ML estimates (not first-principles results):

[ML-r2SCAN+rVV10] melt-quenched amorphous Ga19Ge11.3Sn6.2O63.5 (remark: a learned potential made the glass): E-modulus = 102 GPa
[ML-r2SCAN+rVV10] amorphous Ti73Ir27 oxide (remark: a learned potential made the glass): E-modulus = 111 GPa
[ML-r2SCAN+rVV10] melt-quenched amorphous Hf23.5Al15.7O41.4N19.5 (remark: a learned potential made the glass): E-modulus = 166 GPa
[ML-r2SCAN+rVV10] melt-quenched amorphous gallium-germanium-antimony-selenium (16 at.% Ga, 61 at.% Ge, 6 at.% Sb and 17 at.% Se) (remark: a learned potential made the glass): E-modulus = 67 GPa
[ML-r2SCAN+rVV10] amorphous Fe oxynitride with 29% N (remark: a learned potential made the glass): E-modulus = 112 GPa
[ML-r2SCAN+rVV10] melt-quenched amorphous (In0.64Ga0.27Al0.09)2O3 (remark: a learned potential made the glass): E-modulus = 112 GPa
[ML-r2SCAN+rVV10] melt-quenched amorphous Al30.5Mg6.9Si2Hf1.2O59.3 (remark: a learned potential made the glass): E-modulus = 145 GPa
[ML-r2SCAN+rVV10] melt-quenched amorphous Y-doped SiO2 (5 cation % Y) (remark: a learned potential made the glass): E-modulus = 68 GPa
[ML-r2SCAN+rVV10] melt-quenched amorphous Hf-doped Y2O3 (17 cation % Hf) (remark: a learned potential made the glass): E-modulus = 118 GPa
[ML-r2SCAN+rVV10] melt-quenched amorphous Ta19.4Nb5.9Ti2.9La1.2O70.7 (remark: a learned potential made the glass): E-modulus = 87 GPa
[ML-r2SCAN+rVV10] melt-quenched amorphous silver-arsenic-selenium (20 at.% Ag, 19 at.% As and 61 at.% Se) (remark: a learned potential made the glass): E-modulus = 25 GPa
[ML-r2SCAN+rVV10] melt-quenched amorphous Lu37.6Sr4.2O53.6N4.7 (remark: a learned potential made the glass): E-modulus = 109 GPa
[ML-r2SCAN+rVV10] amorphous Si33Ca31B26Y10 oxynitride with 20% N (remark: a learned potential made the glass): E-modulus = 79 GPa
[ML-r2SCAN+rVV10] amorphous Te24Ge4S72 (remark: a learned potential made the glass): E-modulus = 13 GPa
[ML-r2SCAN+rVV10] amorphous Zr57S43 oxide (remark: a learned potential made the glass): E-modulus = 72 GPa
[ML-r2SCAN+rVV10] melt-quenched amorphous Si28.9La8.5Al5.1O16.1N41.4 (remark: a learned potential made the glass): E-modulus = 156 GPa
[ML-r2SCAN+rVV10] amorphous Ga57Si43 oxide (remark: a learned potential made the glass): E-modulus = 76 GPa
[ML-r2SCAN+rVV10] melt-quenched amorphous Si17.6Ge7.6B5.8Mg5O64 (remark: a learned potential made the glass): E-modulus = 58 GPa
[ML-r2SCAN+rVV10] melt-quenched amorphous germanium-silicon-selenium (16 at.% Ge, 48 at.% Si and 36 at.% Se) (remark: a learned potential made the glass): E-modulus = 52 GPa
[ML-r2SCAN+rVV10] amorphous W64La28Mg8 oxynitride with 32% N (remark: a learned potential made the glass): E-modulus = 75 GPa
[ML-r2SCAN+rVV10] melt-quenched amorphous Si21.4Ga11.8Y5O49.4N12.4 (remark: a learned potential made the glass): E-modulus = 104 GPa
[ML-r2SCAN+rVV10] melt-quenched amorphous Si32.8W2.5O47.9N16.8 (remark: a learned potential made the glass): E-modulus = 105 GPa
[ML-r2SCAN] amorphous copper-lutetium (79 at.% Cu and 21 at.% Lu) (remark: a learned potential made the glass; the modulus is about 15% above a fully relaxed glass's): E-modulus = 77 GPa
[ML-r2SCAN] amorphous molybdenum-zirconium-barium (74 at.% Mo, 19 at.% Zr and 7 at.% Ba) (remark: a learned potential made the glass; the modulus is about 15% above a fully relaxed glass's): E-modulus = 90 GPa